# Estimates from a network trained on simulations for real and hypothetical materials (not calculations)

1. FeCr7Ti2As6S2 (space group P-1), (0 0 1) face: ML-RPBE E_ads(C) from RPBE 2.87 eV
2. Fe29Ga25Ti12Zr4 (space group P3m1): ML-r2SCAN bulk modulus B0 127 GPa
3. Al2BaGe2 (space group P-3m1), neutral vacancy on the Ba sublattice, Ba-rich chemical potentials: ML-r2SCAN formation energy 3.24 eV
4. NbTeSe4 (space group P2_1/c): ML-r2SCAN modulus of elasticity in shear 11.3 GPa